Crystal, Symmetry, Method, Elastic stiffness C12 [GPa]
Sc4PtSe3, Pmmm, ML-r2SCAN, 53
Ba2Zr18Ga6Ir3C4, "P-62m, #189", ML-r2SCAN, 72
Gd3CrNi, "C2/m, #12", ML-r2SCAN, 36
TiMn3Ni28As3, "C2, #5", ML-r2SCAN, 150